Learned estimates of DFT results for possibly hypothetical materials.

We ran ML-HSE on CoCrF5 (Immm) and found that its predicted E_gap is 4.60 eV.
When Fm-3m NaI(100) on Fd-3m ZnGa2O4(100) is calculated with ML-r2SCAN+rVV10 with HSE06 band edges, the hole barrier from NaI into ZnGa₂O₄ is 1.93 eV.
When ordered N₂H₈Zr₀.₂₅Ti₀.₇₅Br₆ (No. 221) is calculated with ML-HSE06+D3, the E_form is -0.80 eV atom⁻¹.
When Ba6La2Mg7AsPd2 (P4mm) is calculated with ML-r²SCAN, the predicted E_gap is 0.00 eV.
When largely disordered RhZr on amorphous ZrO2 is calculated with ML-r²SCAN (remark: a learned potential made the glass; this method failed a lab check), the EWF is 3.66 eV.
When Ni on Ge's site in Cu2MgGeSe4 (I-42m) (in the growth that favours it most) is calculated with ML-r2SCAN with HSE06 band edges (remark: further charges may be stable), the midgap formation energy is 1.25 eV.
When CsAgSe (No. 198) is calculated with ML-HSE, the predicted E_gap is 2.26 eV.
We ran ML-r²SCAN on La₂Hf₂Ge (No. 43) and found that its intrinsic resistivity at 300 K is 173 μΩ-cm.